Estimates from a network trained on simulations:

With ML-r2SCAN with HSE06 band edges, we obtain for HfB2 on Si(111), with segregated Ge (remark: this method failed a lab check) an electron barrier of 0.4 eV.